ML estimates for known or invented materials (not first-principles results):

[ML-r2SCAN] melt-quenched amorphous hafnium niobium silicon oxide (Hf0.71Nb0.16Si0.13O2.08) (remark: a learned potential made the glass): εs = 16.9
[ML-r2SCAN+rVV10] Rb2LiYI6 (Fm-3m): heat of formation = -1.63 eV per atom
[ML-HSE06+SOC] AlSb0.125As0.875/Al0.375In0.625P grown on GaAs(001) (remark: this method failed a lab check): CBO (In0.625Al0.375P − AlAs0.875Sb0.125) = 0.19 eV
[an ML model of the study of a defect (r2SCAN+rVV10, against HSE06's band edges)] PdPtS2 (P42/m), H at an interstitial site (remark: further charges may be stable): ΔHf of the defect at EF = E_VBM + Eg/2 in its most favorable growth limit = 0.55 eV
[ML-r2SCAN with HSE06 band edges] In2P4SnZn (I-42m), Si on the P site, at the chemical potential limit most favorable to the defect (remark: further charges may be stable): E_form (EF at midgap) = 1.41 eV
[ML-r2SCAN with HSE06's shift] amorphous C89Si11 oxide (remark: a learned potential made the glass; this method failed a lab check): predicted Tauc optical gap = 6.78 eV
[ML-r2SCAN+rVV10] Al3N4Y (Cm): predicted band gap Eg = 2.86 eV
[ML-r2SCAN] Y14Ti27Ga7N22 (C2/m), (11-1) surface: work function φ = 3.24 eV
[ML-r2SCAN with HSE06 band edges] potassium beryllium phosphate (Pna21), C on the O site (remark: further charges may be stable): donor level (0/+1) above Ev = 3.92 eV
[an ML model of a dielectric-dependent hybrid+SOC] LaLuO3/PbZrO3 grown on SrTiO3(001) (remark: this method failed a lab check): VBO (LaLuO3 − PbZrO3) = -0.26 eV
[ML-G0W0 with spin-orbit coupling] Ac9In4La3S24 (Cm): predicted band gap Eg = 3.18 eV
[ML-r2SCAN] ordered SrSe0.75S0.25 (P-4m2): electronic dielectric permittivity εel (r2SCAN meta-GGA) = 4.34
[ML-r2SCAN+rVV10] W(110) coating on InTaO4(010) (wolframite structure) (remark: this method failed a lab check): W_sep = 2.19 J/m²
[ML-r2SCAN+rVV10] I41/amd HfSiO4(101)/I4/mcm Ta2B(001) (remark: this method failed a lab check): W_sep = 2.31 J/m²
[ML-r2SCAN] amorphous SiO2–HfO2 dielectric stack incorporating a layer of Sc–C–O with cation fractions of 75% Sc and 25% C (remark: a learned potential made the glass; this method failed a lab check; the HfO2 is largely crystalline): gate threshold voltage shift = -0.178 V
[ML-r2SCAN+rVV10 with HSE06 band edges] C2/c CaAl4O7(11-1)/Cmce BaSiN2(010) heterostructure: VBO (CaAl4O7 − BaSiN2) = -3.42 eV